Estimates, from a fitted model

# ML-estimated Vickers hardness H_V [GPa]; ML-estimated maximum zone-centre phonon frequency [cm⁻¹]; ML-estimated melting temperature [kelvin]
CdSeS = 2.1 365 966
Ni10O7 = 4.7 535 1549
NbN₀.₂₃₅C₀.₇₀₅ = 17 628 3392
Sc2Pt2Pd4B = 6.1 467 1684
Sn₂YbZn₂ = 2.7 189 972
C₂DyOs = 11 971 2318
BaGa₄Te₇ = 2.7 244 1137
FeNiZn (space group Fm3̄m) = 2.5 267 1251
Ti₀.₈₉Hf₀.₁₁C = 29 686 3244
SiSnB4Te2O13 = 7.2 1330 1162
Ti₀.₀₉Zr₀.₉₁C (space group Fm3̄m) = 27 569 3471
Er₀.₃₇Ce₀.₆₃Fe₀.₇₀₂Pd₀.₂₉₈As₂ = 4.9 273 1543
B₆Na = 23 1260 1935
Ta0.25Nb0.75C0.93 = 16 623 3733
Pd₂.₈Au₀.₂Pb = 2.6 200 1320
Zr₀.₉₇Y₀.₀₃O₁.₉₇₁ (space group P4₂/nmc) = 10 681 2542